Rough figures, taken from calculations and perturbed at random

monoclinic ZrO2 [P21/c], F on O's site next to La on Zr's site / approximate HSE06 / donor level (+/0) above Ev: 0.94 eV
o-HfO2 [Pca21], Zr–vacancy complex (Zr_{Hf}–v_{Hf}) / approximate HSE06 (remark: Zr_Hf–v_Hf(-4) may not be converged; Zr_Hf–v_Hf can rearrange into a lower defect) / transition level (2-/4-) above Ev: 1.3 eV